* ZnTe(110) with a K2HgO2(001) overlayer: ML-r2SCAN+rVV10 with HSE06 band edges valence offset (film less substrate) 1.03 eV
* arsenious sulfide (space group P2_1/c, #14), substitutional In on the As site: ML-r2SCAN+rVV10 with HSE06 band edges (remark: further charges may be stable) transition level above valence band (0/-1) 2.04 eV
* monolayer BiOBr on Ir(110): ML-r2SCAN+rVV10 with HSE06 band edges (remark: this method failed a lab check) electron barrier -0.42 eV
* Rb8Fe4Cu20S7O13 (space group P-1): ML-HSE electronic permittivity 4.40
* Sc6Se2TeI6 (space group P3m1): ML-r²SCAN shear modulus 12.4 GPa
* bilayer Pt2TlSe3: ML-r2SCAN+rVV10 (remark: this method failed a lab check) work of separation 0.478 J/m²
* Fm-3m Co2MnSi(110) on R-3m YOF(0001): ML-r2SCAN+rVV10 with HSE06 band edges (remark: this method failed a lab check) electron barrier 3.03 eV
* Ti2ZnCr2CSeS (space group P-6m2): ML-GGA-PBEsol shear modulus 84 GPa
* Y2SnSbTe3 (space group R3m): ML-r²SCAN shear modulus 12.3 GPa
* Nb2O5(001) on top of BeTe(110): ML-r2SCAN+rVV10 (remark: this method failed a lab check) work of separation 0.57 J/m²
* Ti3CrN6 (space group Cmc2_1, #36), (310) slab: ML-r²SCAN ionization potential 5.70 eV
* Cu2Au5In (space group I4/mmm), (001) surface: ML-r²SCAN surface energy 0.95 J/m²
* orthorhombic perovskite PrRuO3: ML-r2SCAN+rVV10 mean electron effective mass 2.9 electron masses
* SrY3HfN5 (space group C2/c): ML-HSE estimated band gap 1.16 eV
* WSi2(001)/GaGeTe(0001) stack: ML-r2SCAN+rVV10 with HSE06 band edges (remark: this method failed a lab check) electron barrier 0.40 eV
* Nb2Ir6B (space group Fm-3m, #225), (110) slab: ML-r²SCAN surface energy 2.56 J/m²
* Ge0.8125Si0.1875/Mg0.875Zn0.125S heterojunction on Si0.5Ge0.5(001): ML-HSE06 with spin–orbit coupling (remark: this method failed a lab check) electron barrier from the first layer into the second 0.30 eV
* Pd9AuSn2 (space group P-42c, #112): ML-r²SCAN shear modulus 43.8 GPa
* BaMg2Si2 (space group P2_1/m, #11), (10-1) slab: ML-r²SCAN work function 2.87 eV
* RhTe(10-10) on top of InOF(011): ML-r2SCAN+rVV10 (remark: this method failed a lab check) work of separation 0.47 J/m²
* Al0.875In0.125N/In0.25Al0.3125Ga0.4375N heterojunction on GaN(0001): ML-HSE06 with spin–orbit coupling (remark: this method failed a lab check) hole barrier from the first layer into the second -0.49 eV
* AuSbS (space group C2/m), (100) surface: an ML model of the study of adsorption in HSE06 (starting from r2SCAN+rVV10's structures) adsorption energy of H by HSE06 0.46 eV
* Zr–Si–B amorphous alloy (82 at.% Zr, 10 at.% Si and 8 at.% B): ML-r²SCAN (remark: a learned potential made the glass) formation energy -0.16 eV/atom
* a-Si–As–Sb–Te (16 at.% Si, 23 at.% As, 19 at.% Sb and 42 at.% Te): an ML model of a learned potential density 5.08 g/cm³